# Machine-learning estimates for known or invented materials

| compound | symmetry | case | theory | remark | result |
|---|---|---|---|---|---|
| La12ZrRh6PbW2 | #204 | - | ML-r2SCAN+rVV10 | - | bulk modulus B0 63 GPa |
| AgCu2TaSe4 | P-42m | - | ML-r2SCAN and r2SCAN+rVV10 | - | total (electronic + ionic) dielectric constant 6.39 |
| Au2Se2IBr | Imm2 | (010) surface | ML-r2SCAN+rVV10 | - | ionisation energy 6.05 eV |
| Mg2Ni9Rh | #123 | neutral vacancy on the magnesium sublattice (VMg), magnesium chemical potential at its upper limit | ML-DFT (r2SCAN) | - | formation energy E_f 2.24 eV |
| face-centered cubic Pd | - | isolated Ta solute atom | ML-DFT (r2SCAN) | - | solution energy E_sol (elemental solute reference) -2.93 eV |
| P63/mmc Zn(0001) on Pmn21 Cu3PSe4(110) | - | - | ML-r2SCAN+rVV10 with HSE06 band edges | this method failed a lab check | n-type SBH 0.43 eV |
| a-H12N35Si53 (2.571 g/cm3) | - | - | ML-r2SCAN+rVV10 | a learned potential made the glass | Young's modulus (Y) 157 GPa |
| junction between In0.5625Al0.4375As0.3125P0.6875 and Al0.1875Ga0.8125As0.75P0.25 (substrate: InP(001)) | - | - | ML-HSE06+SOC | this method failed a lab check | electron barrier from the first layer into the second layer -0.24 eV |
| Cr | Im-3m | dilute S solute | ML-DFT (r2SCAN) | - | solution energy E_sol (elemental solute reference) 1.29 eV |
| Li2Al3Si3AgO12 | #181 | - | ML-DFT (r2SCAN) | - | bulk modulus B0 117 GPa |
| Ba2VO(PO4)2 | #15 | neutral vacancy on the vanadium sublattice (v_V), vanadium chemical potential at its upper limit | ML-r2SCAN+U | - | formation energy E_f 9.48 eV |
| LiSiBO4 | #82 | 300 K | ML-DFT (r2SCAN) | - | isotopically pure κph 28.0 W/m-K |
| (112)-oriented SmCu2Al2 surface | #139 | - | ML-RPBE | - | RPBE-calculated adsorption energy E_ads for CO -0.92 eV |
| Na2TaWSe6 | #146 | - | ML-DFT (r2SCAN) | - | electrical resistivity at 300 K 159 micro-ohm cm |
| Sr4CuO5 | #194 | - | ML-r2SCAN+rVV10 | - | predicted band gap Eg 0.63 eV |
| Pr2TePt2O10 | #19 | - | ML-DFT (r2SCAN) | - | bulk modulus B0 137 GPa |